At the ML-HSE06 level, Na2WNIBr4 [I4mm] shows an E_f of -0.89 eV atom⁻¹.